compound, space group, theory, static dielectric constant κ
rhombohedral RbTl(SO4)2, R32, ML-r2SCAN, 8.1
K3V2Ga6PO18, R3m, ML-r2SCAN, 9.7
CsNaPdBi2, Cmcm, ML-r2SCAN, 17.6
monoclinic GaAt3, C2/m, ML-r2SCAN, 8.8
TbAsO4, P21/c, ML-HSE06, 11.9
orthorhombic LaMg2VN4, Pmn21, ML-r2SCAN, 15.2
monoclinic CdBr2, C2/m, ML-r²SCAN+rVV10 and HSE06, 7.6
monoclinic Pb11Mg18O40, C2/m, ML-r2SCAN, 12.9
CaLu2Te4, Pnma, ML-r2SCAN, 16.4
Rb4Na6Zn5Sn5Se20, P21/c, ML-r2SCAN, 10.3
orthorhombic ordered K1.5Na3.5PO5, Pbcn, ML-r2SCAN, 7.3
Cs3Mg2HgF9, P-3m1, ML-r2SCAN, 7.9